A fitted model's guesses

Sr2ZnN2 (110) [I4/mmm] covered by TiSi (110) [Pnma]
functional: ML-r2SCAN+rVV10
remark: this method failed a lab check
work of interfacial separation: 1.72 J/m2

P4132 Ta3Al2C(110) on F-43m GaP(100)
functional: ML-r2SCAN+rVV10
remark: this method failed a lab check
work of interfacial separation: 2.85 J/m2

AlP (110) [F-43m] covered by RbErS2 (0001) [R-3m]
functional: ML-r2SCAN+rVV10
remark: this method failed a lab check
work of interfacial separation: 0.23 J/m2

CdCaTe2 (100) [P-4m2] [zincblende (110)] covered by Tc (10-11) [P6_3/mmc]
functional: ML-r2SCAN+rVV10
remark: this method failed a lab check
work of interfacial separation: 1.86 J/m2

Bi4Se3 (0001) [R-3m] covered by GaP (110) [F-43m]
functional: ML-r2SCAN+rVV10
remark: this method failed a lab check
work of interfacial separation: 0.33 J/m2

Pnma PbCl2(001) on Pm-3m SrTiO3(110), fit 2
functional: ML-r2SCAN+rVV10
remark: this method failed a lab check
work of interfacial separation: 0.73 J/m2

Im-3m Na(100) on F-43m ZnSe(110)
functional: ML-r2SCAN+rVV10
remark: this method failed a lab check
work of interfacial separation: 0.71 J/m2

Mg2GeO4 (111) [Fd-3m] covered by PdGa (110) [P2_13]
functional: ML-r2SCAN+rVV10
remark: this method failed a lab check
work of interfacial separation: 2.23 J/m2